Machine-learning estimates, not calculations

At the ML-hybrid DFT (HSE06) level, a Si–Na defect pair (Si<sub>O</sub>–Na<sub>i</sub>) in ferroelectric orthorhombic HfO<sub>2</sub> shows a pair binding energy for (Si<sub>O</sub>-Na<sub>i</sub>) (q = +7) from Si<sub>O</sub> (q = +6) + Na<sub>i</sub> (q = +1) (energy released on pairing) of -0.97 eV.
According to ML-hybrid DFT (HSE06), a Mg–Se defect pair (MgSi–SeC) in 4H-SiC has a pair binding energy for (Mg<sub>Si</sub>-Se<sub>C</sub>) (q = +2) from Mg<sub>Si</sub> (q = 0) + Se<sub>C</sub> (q = +2) (energy released on pairing) of 1.23 eV.